We used a machine-learned model to estimate what the named method would give for every value below; these are not calculations or measurements. Some random noise has been added.

For the complex binding energy (isolated defects minus complex) for neutral pair from neutral constituents of N at the O position neighboring S at an interstitial site (N$_{\mathrm{O}}$–S$_{\mathrm{i}}$) in zircon-type ZrSiO$_{4}$, ML-predicted hybrid DFT (HSE06) yields about 2.1 eV.
The pair binding energy obtained with ML-predicted hybrid DFT (HSE06) for the first-neighbour pair formed by a single Ge atom replacing Mo and a vacancy left by a missing Se atom in ML MoSe<sub>2</sub> (remark: all defects neutral) is about 2.2 eV.
The ML-predicted hybrid DFT (HSE06) functional places the attachment energy (one extra neutral interstitial joining a neutral cluster, positive if bound) for silicon (Si) containing interstitial Au attached to a monovacancy with four Bi substituted in its first shell at 0.91 eV.
Result for the Bi(0001)/NiSi(011) (MnP type) interface with 12.9 atoms of O per square nanometre (remark: this method has passed no lab check, and failed one on pairs that react), ML-predicted r²SCAN+rVV10 level, relaxed separation work: 0.36 J/m².
For Pd_i-Co_Si in 4H-silicon carbide, we find the ML-predicted hybrid DFT (HSE06) binding energy (positive if they attract) (between neutral defects) to be about 4.9 eV.
The value we adopt for the ML-predicted hybrid DFT (HSE06) binding energy (positive if they attract) (between neutral defects) of Zr on Si's site next to interstitial S in 3C-SiC (F-43m) is 1.29 eV.
With the ML-predicted hybrid DFT (HSE06) functional, the incremental binding energy (separate cluster and interstitial minus the combined complex, all neutral) for an extra Na atom between lattice sites added to a monovacancy with two Sb substituted in its first shell in diamond cubic Si (Fd-3m) works out to about 1.90 eV.
Using ML-predicted DFT (r2SCAN), we find that the work of separation (relaxed separated slabs minus the joined interface, per unit area, with the impurity on its preferred side) for the Cr(110)/VSi-terminated V<sub>3</sub>Si(001) (A15 type) interface after the addition of F impurities at 3.8e14 cm⁻² (remark: not checked against measurements) is 2.9 J/m².
We report the ML-predicted DFT (r2SCAN) relaxed film-substrate work of separation for an overlayer of Pd(111) on IrO<sub>2</sub>(110) (rutile type) with S at a coverage of 2/3 ML at the buried interface (remark: not checked against measurements) as 1.1 J/m².
The predicted binding energy (energy released when two neutral defects form a neutral pair) for the Cl_S substitutional defect paired with one Li atom adsorbed on the sheet at nearest-neighbour distance in ML WS<sub>2</sub>, using ML-predicted hybrid DFT (HSE06), is 0.99 eV.
Using ML-predicted DFT (r2SCAN), we find that the relaxed separation work for Cr(110) on YAlO<sub>3</sub>(001) (orthorhombic perovskite type) with an amount of Cr equivalent to 0.75 ML where the two meet (remark: not checked against measurements) is 1.8 J/m².
Within ML-predicted r²SCAN+rVV10, the relaxed separation work for In(101) in contact with Al<sub>2</sub>O<sub>3</sub>(0001) (corundum structure) across an interface containing 6.4e14 atoms/cm² of S (remark: this method failed a lab check: a work of adhesion's change between two substrates) comes to 1.2 J/m².
Checked the ML-predicted DFT (r2SCAN) bulk-to-interface segregation energy for the ZrC/SiGe(001) heterointerface hosting an interstitial Pd atom (remark: an idealized interface) and got -1.8 eV.
Question: For the complex formed by Cl at the O position and Zr at the Ti position in anatase TiO2, what is the pairing energy (neutral pair from neutral constituents, positive = bound) in ML-predicted hybrid DFT (HSE06)? Answer: 1.3 eV.
The ML-predicted DFT (r2SCAN) result for the work of separation (relaxed separated slabs minus the joined interface, per unit area, with the impurity on its preferred side) of Cu<sub>3</sub>Au(111) deposited over S at 10.9 atoms per nm² on TiSi<sub>2</sub>(111) (C49 structure) (remark: not checked against measurements) is 0.5 J/m².
